Rough figures, taken from calculations and perturbed at random

anatase TiO2 (I41/amd), Cu diffusing interstitially, 2+ charge state, unpaired electrons: 1 | approximate DFT-r2SCAN | migration barrier for 3D percolation 1.1 eV
GaP (F-43m), vanadium migration by the interstitial mechanism, zinc-blende, charge +2, unpaired electrons: 3 | approximate DFT-HSE06 | migration barrier for 3D percolation 1.85 eV